Surrogate-model predictions

A pair made of Be substituting for Si and C substituting for Si in α-quartz silica [P3221] was studied in ML-estimated HSE06 (remark: shallow levels aren't counted), where its trap level Et − Ev (0/-1) equals 2.31 eV.

F on C's site next to Fe on C's site in C [Fd-3m] was studied in ML-estimated HSE06 (remark: shallow levels aren't counted), where its trap level Et − Ev (0/-1) equals 3.02 eV.

Within ML-predicted HSE06, a pair made of an interstitial C atom and an interstitial F atom in ferroelectric orthorhombic hafnium oxide (remark: shallow levels aren't counted) is found to have a trap level Et − Ev (+1/-1) of 3.36 eV.

Within ML-HSE06, a pair made of Zr substituting for Be and an interstitial Cr atom in bromellite (beryllium oxide) (remark: shallow levels aren't counted) is found to have a trap level Et − Ev (-1/-2) of 8.54 eV.

Within ML-HSE06, a pair made of an interstitial Cl atom and an interstitial Li atom in Si (silicon) (remark: shallow levels aren't counted) is found to have a trap level Et − Ev (+1/0) of 0.82 eV.

A pair made of In substituting for Ga and Mn substituting for Ga in GaAs (gallium arsenide) was studied in ML-predicted HSE06 (remark: shallow levels aren't counted), where its trap level Et − Ev (+1/0) equals 0.1 eV.

Within ML-HSE06, a pair made of Ti substituting for Mo and W substituting for Mo in 2H-molybdenum disulfide (remark: shallow levels aren't counted) is found to have a trap level Et − Ev (-1/-2) of 0.66 eV.

Within estimated HSE06, Cd on Ga's site next to La on Ga's site in wurtzite GaN [P63mc] (remark: shallow levels aren't counted) is found to have a trap level Et − Ev (+1/0) of 0.1 eV.

A pair made of C substituting for O and Na substituting for Zn in ZnO (zinc oxide) was studied in surrogate HSE06 (remark: shallow levels aren't counted), where its trap level Et − Ev (0/-1) equals 1.89 eV.

Within ML-predicted HSE06, a pair made of N substituting for O and Sn substituting for Al in sapphire (alumina) (remark: shallow levels aren't counted) is found to have a trap level Et − Ev (0/-2) of 6.64 eV.

Within ML-HSE06, Hf on Zr's site next to interstitial Zr in monoclinic ZrO2 [P21/c] (remark: shallow levels aren't counted) is found to have a trap level Et − Ev (+3/+2) of 3.43 eV.

Ta on Zn's site next to interstitial H in zinc-blende ZnS [F-43m] was studied in ML-predicted HSE06 (remark: shallow levels aren't counted), where its trap level Et − Ev (+2/0) equals 1.51 eV.

Within ML-estimated HSE06, a pair made of Mg substituting for Si and an interstitial vanadium atom in 4H-silicon carbide [P63mc] (remark: shallow levels aren't counted) is found to have a trap level Et − Ev (0/-1) of 2.42 eV.

Within ML-estimated HSE06, B on Si's site next to Sc on Si's site in ZrSiO4 [I41/amd] (remark: shallow levels aren't counted) is found to have a trap level Et − Ev (-1/-2) of 1.71 eV.

Within ML-predicted HSE06, a pair made of a substitutional O atom and an interstitial O atom in Ge (germanium) (remark: shallow levels aren't counted) is found to have a trap level Et − Ev (+1/0) of 0.16 eV.

Within ML-HSE06, a pair made of Y substituting for La and an interstitial Ni atom in A-lanthanum oxide (remark: shallow levels aren't counted) is found to have a trap level Et − Ev (-1/-2) of 5.05 eV.